Surrogate-model predictions

According to ML-estimated HSE06, substitutional antimony on the aluminum sublattice next to tin in place of one aluminum atom in w-AlN has an energy lowering upon pairing, Sb_Al(-1) + Sn_Al(-1) → Sb_Al–Sn_Al(-2) of 0.62 eV. At the ML-estimated HSE06 level, the nearest-neighbour pair of one Cu atom in place of a host In atom and a single As vacancy in CuAu-I ordered InGaAs2 (P-4m2) (an ordered alloy) (remark: shallow levels aren't counted) shows a ε(0/-1) above the valence band maximum of 0.15 eV. According to ML-estimated HSE06, a complex of a cadmium atom occupying an aluminum site and chlorine substituting for oxygen in sapphire (Al2O3) has a binding energy (positive if they attract) (Cd_Al(-1) + Cl_O(-1) → Cd_Al–Cl_O(-2)) of 0.35 eV. According to ML-predicted HSE06, a complex of a single Cl atom replacing N and the Cu_Ga substitutional defect at nearest-neighbour separation in wurtzite GaN (remark: shallow levels aren't counted) has a +1/0 thermodynamic level (from VBM) of 0.74 eV. According to ML-predicted HSE06, a nearest-neighbor pair of an extra, interstitial Co atom and Re in place of one Hf atom in monoclinic HfO2 (P21/c) has a binding energy (positive if they attract) (Re_Hf(-2) + Co_i(-1) → Re_Hf–Co_i(-3)) of 0.83 eV. At the ML-estimated HSE06 level, the Lu_Zr-W_Hf pair in Hf0.5Zr0.5O2 in hafnia's polar orthorhombic form, with Hf and Zr in alternate (001) planes shows a binding energy of the pair in charge state +1 of 0.48 eV. At the estimated HSE06 level, Y in place of one Zr atom paired with a Cu atom at an interstitial site in monoclinic ZrO2 (P21/c) (remark: shallow levels aren't counted) shows a transition level above valence band (0/-2) of 4.76 eV. At the ML-HSE06 level, La at a B site paired with substitutional O on the N sublattice in cubic BN (remark: shallow levels aren't counted) shows a +1/0 charge-state transition energy above the VBM of 4.83 eV. According to estimated hybrid DFT (HSE06), As on Si's site next to interstitial vanadium (V, which isn't a vacancy) in diamond cubic Si (Fd-3m) has a pairing energy for As_{Si}^{+} + vanadium_{i}^{0} + e⁻ -> (As_{Si}–vanadium_{i})^{0} (isolated defects minus complex) of 0.49 eV. At the ML-predicted r2SCAN level, W migration by the interstitial mechanism in Ga2O3 (C2/m) (β-phase, charge +2) shows a migration energy of 1.2 eV. At the surrogate HSE06 level, an extra O atom between lattice sites and a vacancy left by a missing N atom side by side in β-Si3N4 (P63/m) (remark: shallow levels aren't counted) shows a transition level above valence band (+1/-1) of 1.88 eV. According to ML-predicted HSE06, the Al_C-Li_Si complex in 4H-SiC (remark: shallow levels aren't counted) has a transition level above valence band (-1/-2) of 2.06 eV. At the estimated HSE06 level, the Ta-on-W substitution and Sc on the W sublattice side by side in tungstenite (WS2) (P63/mmc) shows a binding energy (Fermi level at mid-gap) of -0.73 eV. According to ML-r2SCAN, mobile interstitial Co, q = +3 in La2O3 (hexagonal) has a kinetic barrier to long-range diffusion of 1.71 eV. According to ML-predicted r2SCAN, Co(i) in charge state +1 in SnO (P4/nmm) (tetragonal) has a migration energy of 0.74 eV. According to surrogate HSE06, the Re_Si-H_i pair in zinc-blende SiGe (an ordered alloy) has a binding energy at E_F = the valence band's top of 0.21 eV. According to ML-HSE06, a complex of N substituting for O and one Mn atom in an interstitial position at nearest-neighbour separation in InGaZnO4 (P2/m) (an ordered alloy) (remark: shallow levels aren't counted) has a ε(+7/+3) above the valence band maximum of 0.17 eV. At the surrogate r2SCAN level, mobile interstitial N with charge +1 in zinc-blende CdTe shows a rate-limiting migration barrier of 0.8 eV. According to estimated HSE06, Hf at a site normally held by Y adjacent to one Be atom in an interstitial position in cubic Y2O3 (Ia-3) (remark: shallow levels aren't counted) has a ε(+1/0) − E_V of 5.1 eV. According to ML-HSE06, the Ti_Sc-K_i complex in bixbyite Sc2O3 has a binding energy of the pair in charge state +1 of 0.31 eV. According to ML-r2SCAN, Fe in interstitial configuration in charge state 0 in SiO2 (α-quartz) has a migration enthalpy of 0.38 eV. At the surrogate HSE06 level, tin replacing a hafnium atom paired with a hafnium atom at an interstitial site in zircon-type HfSiO4 shows a complex binding energy, Sn_Hf(0) + Hf_i(+4) → Sn_Hf–Hf_i(+4) of 0.27 eV. At the ML-predicted r2SCAN level, Sb migration by the interstitial mechanism in ZrSiO4 (I41/amd) (zircon-type, charge +1) shows an energy barrier for diffusion (excluding formation) of 0.5 eV. According to estimated HSE06, a nearest-neighbor pair of Sc replacing a Cu atom and P substituting for Cu in cuprite Cu2O has an energy gain upon P_Cu(0) + Sc_Cu(+2) → P_Cu–Sc_Cu(+2) of 0.51 eV.